Neural-network predictions for possibly hypothetical materials (not calculations)

At the ML-r2SCAN level, MnAu2S2 in P-3m1 shows an electron-phonon resistivity at 300 K of 36 μΩ·cm. At the ML-r2SCAN level, Mg7Cu3Ag6Pd in Immm, No. 71 shows an electron-phonon resistivity at 300 K of 5 μΩ·cm. According to ML-r2SCAN, Y4Sb3Se in R-3m has an electron-phonon resistivity at 300 K of 26 μΩ·cm. According to ML-r2SCAN, Ca8Rh2Cu in Cm, No. 8 has an electron-phonon resistivity at 300 K of 37 μΩ·cm. At the ML-r2SCAN level, ordered SrCa2In0.5Ga0.5N in P-43m, No. 215 shows an electron-phonon resistivity at 300 K of 50 μΩ·cm. At the ML-r2SCAN level, Ca7Bi3O2 in I4/mmm, No. 139 shows an electron-phonon resistivity at 300 K of 75 μΩ·cm. According to ML-PBEsol, RuRhSb2 in Pmc21 has an electron-phonon resistivity at 300 K of 47 μΩ·cm. According to ML-r2SCAN, Sr2Pt2Cu15 in R-3m, No. 166 has an electron-phonon resistivity at 300 K of 9 μΩ·cm. At the ML-r2SCAN level, thorium monophosphide (ThP) in Fm-3m, No. 225 shows an electron-phonon resistivity at 300 K of 13 μΩ·cm. At the ML-r2SCAN level, SrSi6 in Cmcm, No. 63 shows an electron-phonon resistivity at 300 K of 25 μΩ·cm. According to ML-r2SCAN, V2Fe2Ge in I4/mmm, No. 139 has an electron-phonon resistivity at 300 K of 33 μΩ·cm. According to ML-r2SCAN, Pt3Zn in Pm-3m, No. 221 has an electron-phonon resistivity at 300 K of 17 μΩ·cm.